Neural-network predictions for real and hypothetical materials (not first-principles results)

When a bromine atom occupying a selenium lattice site ($\mathrm{Br_{Se}}$) in Pd3 Rb2 Se4 (Fddd) (at the chemical potential limit most favorable to the defect) is calculated with ML-r²SCAN+rVV10 with HSE06 band edges (remark: further charges may be stable), the formation energy E$_{f}$ of the defect with charge +1 for a Fermi level at the top of the valence band is 0.81 eV.
We ran ML-r²SCAN with HSE06 band edges on an iron atom occupying a niobium lattice site ($\mathrm{Fe_{Nb}}$) in Li1 Nb1 O3 (R$\bar{3}$) (at the chemical potential limit most favorable to the defect) (remark: further charges may be stable) and found that its formation energy E$_{f}$ of the defect with charge +1 for a Fermi level at the top of the valence band is -0.11 eV.
We ran ML-r²SCAN+rVV10 with HSE06 band edges on an oxygen atom occupying a fluorine lattice site ($\mathrm{O_{F}}$) in F8 Sn3 (P2$_{1}$/c) (at the chemical potential limit most favorable to the defect) (remark: further charges may be stable) and found that its formation energy E$_{f}$ of the defect with charge +1 for a Fermi level at the top of the valence band is 0.16 eV.
We ran ML-r²SCAN with HSE06 band edges on P vacancy in Ba5P8 (C2/m) (in the growth that favours it most) (remark: further charges may be stable) and found that its formation energy E$_{f}$ of the defect with charge +1 for a Fermi level at the top of the valence band is -0.12 eV.
When a potassium atom occupying a calcium lattice site ($\mathrm{K_{Ca}}$) in Ca1 P2 Sr2 (Ibam) (at the chemical potential limit most favorable to the defect) is calculated with ML-r²SCAN+rVV10 with HSE06 band edges (remark: further charges may be stable), the formation energy E$_{f}$ of the defect with charge +1 for a Fermi level at the top of the valence band is 1.31 eV.
When Sb on As's site in BaSr2As2 (P-3m1) (in the growth that favours it most) is calculated with ML-r²SCAN+rVV10 with HSE06 band edges (remark: further charges may be stable), the formation energy E$_{f}$ of the defect with charge +1 for a Fermi level at the top of the valence band is 0.29 eV.
We ran ML-r²SCAN+rVV10 with HSE06 band edges on a dysprosium atom occupying a calcium lattice site ($\mathrm{Dy_{Ca}}$) in Al2 Ca1 Se4 (P4/nbm) (at the chemical potential limit most favorable to the defect) (remark: further charges may be stable) and found that its formation energy E$_{f}$ of the defect with charge +1 for a Fermi level at the top of the valence band is -1.62 eV.
We ran ML-r²SCAN+rVV10 with HSE06 band edges on an oxygen-on-bismuth antisite defect ($\mathrm{O_{Bi}}$) in Ba4 Bi2 O1 (I4/mmm) (at the chemical potential limit most favorable to the defect) (remark: further charges may be stable) and found that its formation energy E$_{f}$ of the defect with charge +1 for a Fermi level at the top of the valence band is 0.97 eV.
When interstitial O in SrSnO3 (Pnma) (in the growth that favours it most) is calculated with ML-r²SCAN with HSE06 band edges (remark: further charges may be stable), the formation energy E$_{f}$ of the defect with charge +1 for a Fermi level at the top of the valence band is 1.97 eV.
We ran ML-r²SCAN+rVV10 with HSE06 band edges on an aluminum atom occupying a germanium lattice site ($\mathrm{Al_{Ge}}$) in Ge8 O1 Te7 (R3m) (at the chemical potential limit most favorable to the defect) (remark: further charges may be stable) and found that its formation energy E$_{f}$ of the defect with charge +1 for a Fermi level at the top of the valence band is 1.66 eV.
When a silver atom occupying a magnesium lattice site ($\mathrm{Ag_{Mg}}$) in ordered Mg$_{0.5}$Zn$_{0.5}$Se (P$\bar{4}$m2) (at the chemical potential limit most favorable to the defect) is calculated with ML-r²SCAN+rVV10 with HSE06 band edges (remark: further charges may be stable), the formation energy E$_{f}$ of the defect with charge +1 for a Fermi level at the top of the valence band is 0.59 eV.
When Sb vacancy in Ba2ZnSb2 (Ibam) (in the growth that favours it most) is calculated with ML-r²SCAN+rVV10 with HSE06 band edges (remark: further charges may be stable), the formation energy E$_{f}$ of the defect with charge +1 for a Fermi level at the top of the valence band is 1.01 eV.
When an antimony-on-oxygen antisite defect ($\mathrm{Sb_{O}}$) in Ag5 O4 S2 Sb1 Sn1 (Cmc2$_{1}$) (at the chemical potential limit most favorable to the defect) is calculated with ML-r²SCAN with HSE06 band edges (remark: further charges may be stable), the formation energy E$_{f}$ of the defect with charge +1 for a Fermi level at the top of the valence band is 2.31 eV.
When a phosphorus atom occupying a carbon lattice site ($\mathrm{P_{C}}$) in B24 C1 Mg2 (P$\bar{4}$n2) (at the chemical potential limit most favorable to the defect) is calculated with ML-r²SCAN with HSE06 band edges (remark: further charges may be stable), the formation energy E$_{f}$ of the defect with charge +1 for a Fermi level at the top of the valence band is -0.31 eV.
When a tin atom occupying a bismuth lattice site ($\mathrm{Sn_{Bi}}$) in Bi2 O21 S6 (P$\bar{1}$) (at the chemical potential limit most favorable to the defect) is calculated with ML-r²SCAN with HSE06 band edges (remark: further charges may be stable), the formation energy E$_{f}$ of the defect with charge +1 for a Fermi level at the top of the valence band is -1.12 eV.
When a magnesium atom occupying a copper lattice site ($\mathrm{Mg_{Cu}}$) in Al1 B1 Cu2 S4 (I$\bar{4}$) (at the chemical potential limit most favorable to the defect) is calculated with ML-r²SCAN with HSE06 band edges (remark: further charges may be stable), the formation energy E$_{f}$ of the defect with charge +1 for a Fermi level at the top of the valence band is 0.00 eV.